Estimates for ideal, clean interfaces

* Mo₃Ga (110)/Ta₂C (101̄0) interface: ML-r2SCAN+rVV10 work of separation 5.6 J/m²
* P4/nmm InBi(001) on Fddd TiGe2(111): ML-r2SCAN+rVV10 work of separation 0.7 J/m²
* Pnma Sb2S3(101) on P-4m2 Si3Ge(110) [diamond structure (100)]: ML-r2SCAN+rVV10 work of separation 0.8 J/m²
* MnIr (112)/SmSF (001) interface: ML-r2SCAN+rVV10 (remark: this method failed a lab check: work of separation) work of separation 1.8 J/m²
* YGe (001)/Bi₂Se₃ (0001) interface: ML-r2SCAN+rVV10 (remark: this method failed a lab check: work of separation) work of separation 0.8 J/m²
* TaMoN (001)/MnO₂ (100) interface: ML-r2SCAN+rVV10 (remark: this method failed a lab check: work of separation) work of separation 2.3 J/m²
* LaSF (101)/SrCN₂ (011̄2) interface: ML-r2SCAN+rVV10 work of separation 1 J/m²
* ZnO (0001)A/NaRhO₂ (0001) interface: ML-r2SCAN+rVV10 work of separation 1.6 J/m²
* Cmcm CrB(010) on Fm-3m BaSe(100): ML-r2SCAN+rVV10 (remark: this method failed a lab check: work of separation) work of separation 1.3 J/m²
* K₂Se (110)/Mg₂Si (110) interface: ML-r2SCAN+rVV10 work of separation 0.7 J/m²
* Zr₃Si (110)/AlAs (110) interface: ML-r2SCAN+rVV10 (remark: this method failed a lab check: work of separation) work of separation 2.6 J/m²
* Ag (111)/CoSi₂ (110) (fluorite type) interface: ML-r2SCAN+rVV10 (remark: this method has passed no lab check, and failed one on pairs that react) work of separation 2.3 J/m²
* PtSe₂ (0001)/Sr₃GaN₃ (0001) interface: ML-r2SCAN+rVV10 (remark: this method failed a lab check: work of separation) work of separation 0.7 J/m²
* Co₂Si (001)/SrMg₂Bi₂ (101̄1) interface: ML-r2SCAN+rVV10 (remark: this method failed a lab check: work of separation) work of separation 1.4 J/m²
* Pt (111)/Al-terminated LiAlO₂ (101) (γ-LiAlO2 type) interface: ML-r2SCAN+rVV10 (remark: this method failed a lab check: a work of adhesion's change between two substrates) work of separation 1.5 J/m²
* Sb₂TeSe₂ (0001)/ThO₂ (111) interface: ML-r2SCAN+rVV10 work of separation 0.4 J/m²